Rough figures, taken from calculations and perturbed at random.

Approximate r²SCAN+rVV10 with HSE06 band edges | Ca(OH)2/PbFI bilayer | conduction band discontinuity ΔEc (positive if higher in Ca(OH)2) | 3.28 eV
If you need the conduction band discontinuity ΔEc (positive if higher in PtTeS) for PtTeS on GaSe, approximate r²SCAN+rVV10 with HSE06 band edges gives -1.7 eV.
Note on ZrNCl/BiClTe bilayer: conduction band discontinuity ΔEc (positive if higher in ZrNCl) with approximate r²SCAN+rVV10 with HSE06 band edges is -0.17 eV.
Within approximate r²SCAN+rVV10 with HSE06 band edges, the conduction band discontinuity ΔEc (positive if higher in LaOBr) for LaOBr/WSSe bilayer comes to 0.62 eV.
The conduction band discontinuity ΔEc (positive if higher in ZrSeS) that approximate r²SCAN+rVV10 with HSE06 band edges assigns to ZrSeS/antimonene bilayer (remark: unreliable, as it has next to no gap) is about -1.1 eV.
Approximate r²SCAN+rVV10 with HSE06 band edges | Bi2Te2Se/HfNBr bilayer | conduction band discontinuity ΔEc (positive if higher in Bi2Te2Se) | -0.95 eV
Checked the approximate r²SCAN+rVV10 with HSE06 band edges conduction band discontinuity ΔEc (positive if higher in CaFI) for CaFI/ZrNI bilayer and got about 2.5 eV.
Evaluating the conduction band discontinuity ΔEc (positive if higher in GaS) for GaS/ZrSSe bilayer with approximate r²SCAN+rVV10 with HSE06 band edges gives 1.47 eV.
The approximate r²SCAN+rVV10 with HSE06 band edges functional places the conduction band discontinuity ΔEc (positive if higher in PtSSe) for PtSSe/WSe2 bilayer at 0.2 eV.
For the conduction band discontinuity ΔEc (positive if higher in Sb2Te2Se) for Sb2Te2Se/SnS2 bilayer, the approximate r²SCAN+rVV10 with HSE06 band edges value is 0.1 eV.
Our approximate r²SCAN+rVV10 with HSE06 band edges estimate of the conduction band discontinuity ΔEc (positive if higher in PbFI) for PbFI/MoTe2 bilayer is -0.3 eV.
The short answer is that the approximate r²SCAN+rVV10 with HSE06 band edges conduction band discontinuity ΔEc (positive if higher in Mo0.75W0.25Se2) for Mo0.75W0.25Se2 on BiITe is about 0.43 eV.
In this work, the conduction band discontinuity ΔEc (positive if higher in arsenene) for arsenene/MoS2 bilayer at the approximate r²SCAN+rVV10 with HSE06 band edges level is 1.2 eV.
With exchange and correlation described by approximate r²SCAN+rVV10 with HSE06 band edges, the conduction band discontinuity ΔEc (positive if higher in BiOCl) for BiOCl/SiH bilayer is -2.2 eV.
Approximate r²SCAN+rVV10 with HSE06 band edges predicts the conduction band discontinuity ΔEc (positive if higher in GaSe) for GaSe/TeO2 bilayer to be about -0.3 eV.
In approximate r²SCAN+rVV10 with HSE06 band edges, the conduction band discontinuity ΔEc (positive if higher in SnS) associated with SnS on In2Se3-down is about 1.1 eV.
